Pb₆OS₅ in C2/m was studied in ML-HSE06, where its predicted E_g equals 0.9 eV.

Within ML-HSEsol, Sr₄Dy₂TiTeO₁₂ in R3̄m (remark: 4f levels left out) is found to have a predicted E_g of 4.7 eV.

InAl₄S₇ in Pmn2₁ was studied in ML-DD-RSH-CAM with spin-orbit coupling, where its predicted E_g equals 2.5 eV.

Within ML-HSE06 with spin-orbit coupling, La₂In₃S₇ in Cmmm is found to have a predicted E_g of 0.0 eV.